In₀.₁₈₇₅Ga₀.₈₁₂₅As₀.₆₈₇₅Sb₀.₃₁₂₅/InAsP (P fraction 0.9375) heterostructure grown on InP(110) / ML-HSE06 with spin–orbit coupling (remark: this method failed a lab check) / conduction band offset ΔE_c (positive if lower in In₀.₁₈₇₅Ga₀.₈₁₂₅As₀.₆₈₇₅Sb₀.₃₁₂₅): 0.06 eV
Mg₂HfZrN₄ in #166, 300 K / ML-r2SCAN / isotopically pure κ_ph: 14.3 W m⁻¹ K⁻¹
NiAl2Si in P42/mnm, (111) surface / ML-r2SCAN / work function Φ: 4.35 eV
La₀.₅Bi₀.₅Sc₀.₅In₀.₅O₃/LaScO₃ heterostructure grown on Ca₀.₅Pb₀.₅Hf₀.₂₅Sn₀.₇₅O₃(001) / an ML model of a dielectric-dependent hybrid with spin–orbit coupling (remark: this method failed a lab check) / valence band offset ΔE_v (positive if lower in LaScO₃): 0.72 eV
(10-10) Ru₄SSb₃ surface in #194 / ML-r2SCAN / surface energy σ: 1.27 J/m^2
Cs₂PbCdBr₆ in #225 / ML-HSE06 / high-frequency dielectric constant: 3.80
TiAgAu2P5 in Pmmm, Ti and Au on each other's sites, charge: 0 / ML-r2SCAN / antisite pair formation energy (nearby sites): 1.91 eV
Ca on amorphous Al2O3 / ML-r2SCAN (remark: a learned potential made the glass) / work of separation W_sep without relaxation: 2.82 J/m^2
TiGeO4 in Cmcm, Si on Ge's site, in the growth that favours it most / ML-r2SCAN with HSE06 band edges (remark: further charges may be stable) / energy of defect formation with the Fermi level at the gap centre: 0.30 eV
amorphous As81Al19 oxide / an ML model of a learned potential / mass density (ρ): 3.34 g/cm3
amorphous (SiO₂)₀.₄₃₁(Al₂O₃)₀.₁₇(SrO)₀.₂₆₁(Li₂O)₀.₁₃₇ / ML-r2SCAN+rVV10 (remark: a learned potential made the glass) / modulus of elasticity in tension: 73 GPa
Sr2ZnSnS4 in Pmn21, (210) surface, from the bulk band edges / ML-r2SCAN / valence band maximum below the vacuum level: 4.40 eV